Surrogate-model predictions

1. TmTl(111) [Pm-3m] deposited on TbZn(111) [Pm-3m]: ML-predicted r²SCAN+rVV10 work of interfacial separation 3.1 J/m²
2. P2/c GdTaO4(11-1) on F-43m LiZnN(100): ML-predicted r²SCAN+rVV10 work of interfacial separation 1.2 J/m²
3. Cs<sub>2</sub>ZrCl<sub>6</sub>(110) [Fm-3m] deposited on SiO<sub>2</sub>(110) [I-42d]: ML-predicted r²SCAN+rVV10 work of interfacial separation 0.9 J/m²
4. Nb<sub>2</sub>GaC(10-10) [P6<sub>3</sub>/mmc] deposited on CdTe(100) [F-43m]: ML-predicted r²SCAN+rVV10 (remark: this method failed a lab check: work of separation) work of interfacial separation 0.9 J/m²
5. PtSi(011) [Pnma] deposited on Cs<sub>2</sub>Se<sub>3</sub>(110) [Cmc2<sub>1</sub>]: ML-predicted r²SCAN+rVV10 (remark: this method failed a lab check: work of separation) work of interfacial separation 0.8 J/m²
6. NiSi(001) [Pnma] deposited on Mo<sub>5</sub>Ge<sub>3</sub>(100) [I4/mcm]: ML-predicted r²SCAN+rVV10 work of interfacial separation 2.9 J/m²
7. Hf<sub>3</sub>Ge<sub>2</sub>(110) [P4/mbm] deposited on V<sub>2</sub>C(110) [Pbcn]: ML-predicted r²SCAN+rVV10 work of interfacial separation 4.8 J/m²
8. Ti<sub>2</sub>AlC(0001) [P6<sub>3</sub>/mmc] deposited on CaAl<sub>4</sub>O<sub>7</sub>(100) [C2/c]: ML-predicted r²SCAN+rVV10 (remark: this method failed a lab check: work of separation) work of interfacial separation 2.3 J/m²